Neural-network predictions for materials that may not exist (not calculations)

Formula & Functional & Remark & Work of separation [J/m²] \\
\hline
Co(0001)/orthorhombic perovskite-type NaTaO$_3$(010) & ML-r2SCAN+rVV10 & this method failed a lab check & 0.72 \\